Within ML-RPBE, a (010)-oriented surface of Zn3Zr intermetallic (Cmcm, orthorhombic) is found to have an adsorption energy of OOH calculated with the RPBE functional of 2.89 eV.
Within ML-RPBE, a (11-20)-oriented surface of zinc nitride (Zn2N) (P-3, trigonal) is found to have an adsorption energy of OH calculated with the RPBE functional of -0.25 eV.
A (110)-oriented surface of titanium cobalt boride (TiCo2B4) (Immm, orthorhombic) was studied in an ML model of the study of adsorption in HSE06+D4 (starting from r2SCAN+rVV10's structures), where its HSE06+D4 adsorption energy of oxygen equals -1.10 eV.
Within ML-RPBE, AsGaGe2Si4(100) (I-4, tetragonal) is found to have a DFT (RPBE) adsorption energy for C* of 2.64 eV.
Within ML-RPBE, a (10-10)-oriented surface of SmZnTl intermetallic (P63/mmc, hexagonal) is found to have a DFT (RPBE) adsorption energy for C* of 2.42 eV.
A (100)-oriented surface of LaRhCuSn2 intermetallic (P21/m, monoclinic) was studied in ML-r2SCAN meta-GGA, where its hydrogen adsorption energy calculated with the r²SCAN functional equals -0.45 eV.
Ge10Rh27Sb5Y12(120) (Pccm, orthorhombic) was studied in ML-RPBE, where its DFT (RPBE) adsorption energy for H* equals -0.69 eV.
A (114)-oriented surface of MnAu6Al intermetallic (I4/mmm, tetragonal) was studied in an ML model of the study of adsorption in HSE06 (starting from r2SCAN's structures), where its HSE06 adsorption energy of OH equals -0.40 eV.
Within ML-RPBE, a (10-17)-oriented surface of nickel copper germanide (Ni2CuGe4) (R-3m, rhombohedral) is found to have a DFT (RPBE) adsorption energy for C* of 3.65 eV.
Within ML-RPBE, the (110) surface of In4Pd4Si3 (C2/c) is found to have an adsorption energy of OH calculated with the RPBE functional of -0.41 eV.
Within ML-RPBE, a (111)-oriented surface of manganese oxide (Mn2O) (Pbcn, orthorhombic) is found to have a DFT (RPBE) adsorption energy for H* of -0.38 eV.
A (110)-oriented surface of Sm4LuAg8In3 intermetallic (Pm-3m, cubic) was studied in ML-RPBE, where its DFT (RPBE) adsorption energy for Cl* equals -2.42 eV.